Predictions of a model fitted to DFT (not calculations):

We ran ML-r2SCAN on the (112) surface of Hf3RhIr2 [P4/mmm] and found that its surface energy per unit area is 1.81 J/m^2.